# ML estimates for possibly hypothetical materials

We ran ML-r²SCAN on AlH3SiCO3 [P-1] and found that its predicted band gap is 5.81 eV. When a P4̄m2 AlGaAs₂(100) [zincblende (110)]/Fm3̄m NaCl(110) heterostructure is calculated with ML-r2SCAN+rVV10 with HSE06 band edges, the VBM of the film relative to the substrate is 4.41 eV. When amorphous Si₂₇Ti₇Mg₅.₁O₃₆.₅N₂₄.₄ is calculated with an ML model of a learned potential, the mass density is 2.89 g/cm³. When BaCu2GeO5 [P2] is calculated with ML-r2SCAN+U, the bulk elastic modulus is 81 GPa. We ran ML-r2SCAN+rVV10 on amorphous Zr48Hf30Si22 oxide (remark: a learned potential made the glass) and found that its formation energy is -3.51 eV/atom. We ran ML-r2SCAN+rVV10 with HSE06 band edges on the I4/mcm Ta₂Ni(211)/I4̄2d CuAlS₂(101) interface (remark: this method failed a lab check) and found that its E_c − E_F at the interface is 1.51 eV. When InSn4Te5 [I4/m] is calculated with ML-r²SCAN, the ρ(300 K) is 72 micro-ohm cm. When P4/nmm ZrSiSe(001) on an I4̄2d CuGaSe₂(110) substrate is calculated with ML-r2SCAN+rVV10 (remark: this method failed a lab check), the W_sep is 0.25 J/m2. We ran ML-r²SCAN on a stack with a mixed oxide of europium (75%) and calcium (25%) between amorphous SiO₂ and amorphous HfO₂ (remark: a learned potential made the glass; this method failed a lab check; the HfO2 is largely crystalline) and found that its gate threshold voltage shift is -0.537 V. When a ZrNi/a-HfO₂ gate stack is calculated with ML-r²SCAN (remark: a learned potential made the glass; this method failed a lab check), the EWF is 3.57 eV. We ran ML-r2SCAN+rVV10 with HSE06 band edges on a film of Li(110) on LaAlO₃(112̄0) (rhombohedral perovskite structure) and found that its E_c − E_F at the interface is 0.67 eV. When Na2HoF5 [C222] is calculated with ML-r2SCAN+rVV10, the bulk elastic modulus is 58 GPa.